Provenance: each value below was estimated by a machine-learned model emulating the named method, and none was calculated or measured. Some random noise has been added.

In ML-HSE06, the pair binding energy associated with a single Zn interstitial in the first coordination shell of As occupying one O site in InGaZnO4 (P2/m) (remark: all defects neutral) is 1.24 eV.
The ML-HSE06 data give the binding energy (neutral pair relative to its separate neutral parts, positive if bound) for the first-neighbour pair formed by the Ag_i defect and the P_Si substitutional defect in Si2N2O as 1.2 eV.
Within ML-r2SCAN, the best-site segregation energy for the Sb_Si substitutional defect located at the Si(110)/PdSi boundary (remark: an idealized interface) comes to -0.75 eV.
For one Zn atom in place of a host Si atom adjacent to the W interstitial in Si (Fd-3m), the ML-HSE06 pairing energy (isolated neutral defects minus neutral pair, positive if bound) is 1.8 eV.
Method: ML-HSE06; property: pair dissociation energy (energy needed to split the neutral pair into isolated neutral defects); structure: a pair of adjacent defects in bulk hexagonal BN comprising interstitial Mn and an extra Pd atom between lattice sites; value: 2.0 eV.
In the ML-HSE06 description of the first-neighbour pair formed by an extra Mn atom between lattice sites and one Cr atom in an interstitial position in SrTiO3 (I4/mcm), the pairing energy (isolated neutral defects minus neutral pair, positive if bound) is about 2.5 eV.
The ML-HSE06 number for the capture energy (drop in energy on adding one neutral interstitial to the neutral cluster) of the complex formed when the Co interstitial joins the vacancy-centred C4V cluster in Ge (Fd-3m) is about 1.7 eV.
Here the binding energy of the added interstitial for a vacant site bordered by four Mg in substitutional positions in germanium after capturing vanadium at an interstitial site (remark: all defects neutral) is given by ML-HSE06 as about 2.3 eV.
We consider Ru(0001) deposited over Zr at 12.9 atoms per nm² on Si-ended X1 oxyorthosilicate-type La2SiO5(010) (remark: this method failed a lab check: a work of adhesion's change between two substrates), for which the ML-r2SCAN+rVV10 relaxed adhesion energy (work per area to split the interface, minimized over which surface keeps the impurity) is 2.3 J/m2.
Modelling the Ag-on-Si substitution next to a single Au atom replacing Si in silicon with ML-HSE06, one finds that the association energy (energy released on pairing, with all species neutral) is about 0.9 eV.
[ML-r2SCAN+rVV10] The work of separation (relaxed, with the impurity staying on whichever surface gives the lower energy) for an interface holding 3.0e14 atoms/cm² of F between Tl(0001) and Ti-ended 211 MAX-type Ti2AlN(0001) (remark: this method has passed no lab check, and failed one on pairs that react) is 1.7 J/m2.
Checked the ML-r2SCAN best-site segregation energy for substitutional Te on the Si site at the SiGe(001) face beneath a layer of RhSi (remark: an idealized interface) and got -1.9 eV.
The value we adopt for the ML-r2SCAN work of separation of an interface holding 7.8e14 atoms/cm² of F between Pb(001) and WSi2(110) (molybdenum disilicide structure) (remark: not checked against measurements) is about 0.6 J/m2.
When the Hf5Ge3 (Mn5Si3 type)/Si(110) interface with the Bi-on-Si substitution (remark: an idealized interface) is treated with ML-r2SCAN, the segregation energy is -1.5 eV.
